To the reader: each result here is what a machine-learned model estimates the named functional would give, not a calculation or measurement. Some random noise has been added.

The estimated r2SCAN functional places the segregation energy (negative when the best interface site is more stable than a site inside the semiconductor) for Sb on the Si sublattice sitting between the PdSn3 (relaxed from COD 1536193) film and the Si(110) surface (remark: an idealized interface) at -1.1 eV.
We consider a single N interstitial at the boundary between Si(110) and a film of Mg (remark: an idealized interface), for which the estimated r2SCAN dopant segregation energy is -3.10 eV.
This section concerns the LaCu2/Si(001) heterointerface hosting an extra N atom between lattice sites (remark: an idealized interface), whose solute segregation energy (energy with the dopant at its preferred interface site less that with it in the semiconductor) in estimated r2SCAN is -2.25 eV.
Estimated best-site segregation energy (interface minus semiconductor interior) for the ScCu (relaxed from COD 1523972)/Si(001) heterointerface hosting an interstitial Pd atom (remark: an idealized interface) (estimated r2SCAN): -1.7 eV.
With estimated r2SCAN, the interfacial dopant segregation energy for C substituting for Si at the buried interface of Pt2Si-covered SiGe(110) (remark: an idealized interface) is 0.6 eV.
The value we adopt for the estimated r2SCAN segregation energy (best interface site versus semiconductor bulk, negative values favour pile-up) of a single Li interstitial at the Ge(110) face beneath a layer of TiSi2 (remark: an idealized interface) is -1.0 eV.
The segregation energy per atom (most stable interface position minus a position inside the semiconductor) that estimated r2SCAN assigns to one B atom in an interstitial position at the Si(001) face beneath a layer of amorphous Hf2La2O7 (remark: an idealized interface; a learned potential made the glass) is -2.2 eV.
At the estimated r2SCAN level, the segregation energy (energy change on moving the dopant from inside the semiconductor to its most stable interface site) for one Cr atom in an interstitial position at an interface site in the ScPt/SiGe(001) stack (remark: an idealized interface) is about -1.9 eV.
